InGa2AlTe4 (C2/m, no. 12) | ML-r2SCAN and r2SCAN+rVV10 | static dielectric constant 11
orthorhombic FeAs2(010) grown on cubic InP(110) | ML-r2SCAN+rVV10 with HSE06 band edges | barrier height for holes going from the film to the substrate 0.0 eV